These calculated values have been blurred a little, so none is exact.

Within approximate r2SCAN+rVV10, the work of separation for a Ru(0001)/GeO$_2$(0001) (quartz structure) stack (remark: this method failed a lab check: a work of adhesion's change between two substrates) comes to 1.5 J m-2.
For the tin-silicon pair (SnGa–SiGa) in GaAs (gallium arsenide) (remark: at or just beyond a band edge in HSE06), the double donor level (2+/+) above E$_v$ expected from approximate hybrid DFT (HSE06) is 0.85 eV.
Question: For Si substituting for Al, Ga or In at the In$_{0.5}$Al$_{0.5}$P/In$_{0.5}$Ga$_{0.5}$P(001) interface (2D concentration of 1.55×10¹⁴ atoms per cm²), what is the E$_{seg}$ (relative to bulk In$_{0.5}$Ga$_{0.5}$P) in approximate DFT (r2SCAN)? Answer: about 0.03 eV.
Checked the approximate r2SCAN+rVV10 with HSE06 band edges conduction band lineup (LiO measured from Ta$_2$O$_5$) for P63/mmc LiO(0001) on C2/c Ta2O5(100) and got about 2.96 eV.
